crystal & functional & remark & total dielectric constant (electronic + ionic) \\
\hline
amorphous Ga52Zn32W16 oxide & ML-DFT-r2SCAN & a learned potential made the glass & 11.8 \\
amorphous In-Si-Zn-O (cation ratio In:Si:Zn = 71:26:3) & ML-DFT-r2SCAN & a learned potential made the glass & 12.7 \\
amorphous Te-Sb-P (40 at.% Sb and 9 at.% P, balance Te) & ML-DFT-r2SCAN & a learned potential made the glass & 41.8 \\
amorphous Ge39Sb10S51 & ML-DFT-r2SCAN & a learned potential made the glass & 17.4 \\
amorphous Zr75Hf18Nb7 oxide & ML-DFT-r2SCAN & a learned potential made the glass & 23.4 \\
amorphous Hf58Sc26La16 oxynitride with 8% N & ML-DFT-r2SCAN & a learned potential made the glass & 21.4 \\
amorphous Hf41Zr41Nb18 oxide & ML-DFT-r2SCAN & a learned potential made the glass & 21.9 \\
amorphous Zr-Al-Si-Hf-O (cation ratio Zr:Al:Si:Hf = 28:27:23:22) & ML-DFT-r2SCAN & a learned potential made the glass & 12.7 \\
amorphous Si85Ge15 oxynitride with 20% N & ML-DFT-r2SCAN & a learned potential made the glass & 4.99 \\
amorphous S55La45 oxide & ML-DFT-r2SCAN & a learned potential made the glass & 11.9 \\
amorphous Al-Ta-Hf-O (cation ratio Al:Ta:Hf = 61:19:20) & ML-DFT-r2SCAN & a learned potential made the glass & 12.6 \\
amorphous Ga-Ti-O (cation ratio Ga:Ti = 59:41) & ML-DFT-r2SCAN & a learned potential made the glass & 16.9 \\
amorphous Zr-Lu-O (cation ratio Zr:Lu = 84:16) & ML-DFT-r2SCAN & a learned potential made the glass & 22.5 \\
amorphous Si69Al18B13 oxynitride with 28% N & ML-DFT-r2SCAN & a learned potential made the glass & 5.45 \\
amorphous Al60Ni24Hf16 oxide & ML-DFT-r2SCAN & a learned potential made the glass & 11.3 \\
amorphous Bi-Zr-B-O (cation ratio Bi:Zr:B = 52:38:10) & ML-DFT-r2SCAN & a learned potential made the glass & 24.0 \\
amorphous Si-Zr-Al-Ti-O (cation ratio Si:Zr:Al:Ti = 40:28:25:7) & ML-DFT-r2SCAN & a learned potential made the glass & 9.4 \\
amorphous Sb-As-Te (28 at.% As and 6 at.% Te, balance Sb) & ML-DFT-r2SCAN & a learned potential made the glass & 38.6 \\
amorphous Ga-In-Pb-O (cation ratio Ga:In:Pb = 77:18:5) & ML-DFT-r2SCAN & a learned potential made the glass & 12.7 \\
amorphous (Al$_{0.73}$La$_{0.27}$)$_{2}$O$_{3}$ & ML-DFT-r2SCAN & a learned potential made the glass & 13.1 \\
amorphous K41Si37Ga12Te10 oxide & ML-DFT-r2SCAN & a learned potential made the glass & 7.12 \\
amorphous La-Al-Sr-O (cation ratio La:Al:Sr = 47:29:24) & ML-DFT-r2SCAN & a learned potential made the glass & 17.9 \\
amorphous Al86Si7Fe7 oxynitride with 19% N & ML-DFT-r2SCAN & a learned potential made the glass & 9.1 \\
amorphous Al-C (39 at.% C, balance Al, mass density 2.608 g cm⁻³) & ML-DFT-r2SCAN & a learned potential made the glass & 14.5 \\